Surrogate-model predictions

* 4H-SiC (space group P6$_{3}$mc), tin replacing silicon complexed with boron replacing carbon (Sn$_{Si}$–B$_{C}$): estimated hybrid DFT (HSE06) E$_{b}$ (> 0 is attractive) for (B$_{C}$-Sn$_{Si}$)[+1] from B$_{C}$[+1] + Sn$_{Si}$[0] 0.61 eV
* HfO$_{2}$ (hafnium oxide) (space group Pca2$_{1}$), manganese interstitial defect complexed with titanium replacing hafnium (Mn$_{i}$–Ti$_{Hf}$): ML-estimated hybrid DFT (HSE06) (remark: shallow levels aren't counted) (+2/+1) double donor level above the valence band 2.76 eV